{"formula": "Ca₁₀B₇P₇Ir₂O₄₄ (10-10) surface", "sg": "#152", "case": "from the bulk band edges", "xc": "ML-HSE06", "VBM depth below vacuum [eV]": 7.0}
{"formula": "Ac3WO6(BO3)", "sg": "P63", "case": "(10-10) surface, from the bulk band edges", "xc": "ML-r2SCAN", "VBM depth below vacuum [eV]": 6.5}